InHf₂TaO₈ (indium hafnium tantalum oxide) (I-42m) | ML-r2SCAN | electron effective mass m*: 1.03 m₀